Estimated by a model fitted to DFT

- monoclinic HfO2, complex of the Ta-on-Hf substitution and the Sc_Hf substitutional defect at nearest-neighbour separation: ML-HSE06 pair binding energy for a Fermi level at the host's own trapped hole's level -0.09 eV
- silicon, Pd on Si's site next to interstitial Cl: ML-predicted HSE06 binding energy when E_F lies at the valence band's top 0.57 eV